Estimates, from a fitted model

For each compound: ML-estimated band gap [eV]; ML-estimated formation enthalpy [eV per atom]
HoSBO2, 4.04, -2.83
CdCsPSe3, 2.34, -0.74
Zr2BiKS6, 1.52, -1.39
Ni2.4Co0.6TeO6, 2.47, -1.32
Sr2P2Se3O15, 5.11, -1.95
BaZr0.75Ti0.25N2, 1.79, -1.50
NdSe2, 1.00, -1.82
KSi1.98Ge0.02P3, 1.69, -0.48
Ca2P2NiO8, 4.74, -2.82
monoclinic WBi2O5 (C2/m), 2.37, -1.66
Ag7GeTe5I, 0.66, -0.17
FePb2(CP)6, 1.79, 0.34
HgLu2Se4, 1.27, -1.50
triclinic Eu0.2Pr0.8BO3 (P-1), 3.27, -3.34
LaBa2Ag5Se6, 1.60, -1.15
TeH4C5N2Si7, 2.86, -0.33
Cs4HgSe3.99S0.01HO0.5, 1.77, -0.97
cubic Be2.25Zn0.75N2 (Ia-3), 3.41, -0.97
Tl2BeGeTe4, 0.75, -0.30
KIn9Te14, 1.12, -0.48
B9Fe3KO19Zn2, 3.48, -2.41
KZn2Sc0.85Gd0.15Cl2O3, 5.17, -2.41
GePb0.9Sn0.1S3, 2.31, -0.48
B0.2Ga0.8S9SbY4, 2.12, -1.74
BaGa2Sn0.5Si0.5Se6, 2.41, -1.05
AgAlCd4O6, 2.44, -1.58
monoclinic Sr1.72Eu0.28GeSe4 (P21), 2.02, -1.51
Cs2AgBiBr2.8I3.2, 2.06, -1.10
ZrLu2O5, 5.28, -3.87
As0.12P0.88, 0.24, -0.04
BaLi2Si0.03Ge0.97Se4, 2.50, -1.31
Pb0.98Bi0.02Se, 0.21, -0.50